Machine-learning estimates for known or invented materials (not simulated directly)

C3H9N3O2 (P212121) was studied in ML-r2SCAN+rVV10 shifted to the HSE06 gap, where its double refraction for 589 nm light equals 0.094.
Ru2Ir3B5 (Imm2) was studied in ML-r²SCAN, where its largest sphere-integrated spin magnetisation equals 0.32 μB.
CrF2 (C2/m) was studied in ML-r2SCAN+U+rVV10, where its Debye temperature from the mean lattice vibrational frequency equals 519 K.
Within ML-r2SCAN+rVV10, HfSn2S4 (Pnma) (absolute temperature 300 K) is found to have an anharmonic linewidth/frequency (heat-capacity-weighted, %) of 4.06.
WPdOs2 (P4/mmm) was studied in ML-r²SCAN, where its calculated density equals 19.0 g/cm^3.
Cs2HfIF5 (I4mm) was studied in ML-r2SCAN+rVV10, where its predicted smallest direct gap equals 4.80 eV.
Within ML-r²SCAN, MnPt12Zn3 (P4/mmm) is found to have an optical absorption per unit volume of a small spherical particle in water between 700 and 1350 nm of 3.67 μm²/μm³.
C10H9FN2O6 (P-1) was studied in ML-r2SCAN+rVV10, where its energy separation between the two lowest conduction bands equals 0.07 eV.
ZnIn2SiP4 (P1) was studied in ML-r²SCAN, where its hole mass parallel to the c-axis equals 0.52 m_e.
LaBi2O4I (P4/mmm) was studied in ML-r²SCAN, where its energy separation between the two lowest conduction bands equals 1.90 eV.
Within ML-r2SCAN+rVV10, BaY2Se2O2 (Cccm) is found to have an E_ZPE of 38.7 meV atom⁻¹.
Within ML-HSE06, Mg2AuCr2O8 (P-1) is found to have a saturation magnetic polarisation J_s of 0.034 T.
the RbO (001) [Immm]/La2O3 (0001) [P-3m1] heterointerface was studied in ML-r2SCAN+rVV10 with HSE06 band edges, where its conduction band offset E_c(RbO) − E_c(La2O3) equals 2.11 eV.
a Ba3Sn4P6(001) slab (P21/m) was studied in ML-r2SCAN+rVV10, where its predicted forbidden gap width at the crystal surface equals 0.66 eV.
YZrPt2 (P21/m) was studied in ML-r²SCAN, where its reflectivity for light of wavelength 450 nm equals 45.5 %.
Within ML-r2SCAN+U, an AlGa2VO6(110) slab (C2/c) is found to have a predicted forbidden gap width at the crystal surface of 1.27 eV.